Machine-learning estimates, not calculations

We ran ML-r²SCAN+rVV10 on Pm-3m VTc(100) on P63/mmc VP(10-10) and found that its work of separation W$_{sep}$ is 3.91 J/m².